Machine-learning estimates, not calculations

According to estimated HSE06, a nearest-neighbor pair of a Ba atom occupying a C site and an Al atom occupying a Si site in 4H-SiC has a binding energy of the pair in charge state 0 of 1.12 eV.